Neural-network predictions for possibly hypothetical materials

With ML-r2SCAN+rVV10, we obtain for praseodymium hexaboride (111) on a strontium oxide (100) substrate a smallest cross-interface atomic separation of 1.6 angstrom.